ML-DFT-r2SCAN predicts that the (0001) facet of B3Te8 (space group R-3, no. 148) has a work function Φ of 4.8 eV. ML-DFT-r2SCAN gives the (010) surface of Hf3Zr2Si4Te3 (space group Fmm2) a γ_surf of 0.1 J m⁻².